Estimates for ideal, clean interfaces

formula  functional  remark  work of separation [J/m²]
Pd (001)/VSi₂ (112̄1)  surrogate r2SCAN+rVV10  this method has passed no lab check, and failed one on pairs that react  4.3
Rb₂PbCl₆ (110) covered by Ta₅Si₃ (110)  surrogate r2SCAN+rVV10  this method failed a lab check: work of separation  2.3
HfC (100) covered by Sn (101)  surrogate r2SCAN+rVV10  -  1.6
Al (111) covered by NbP (001)  surrogate r2SCAN+rVV10  -  3.7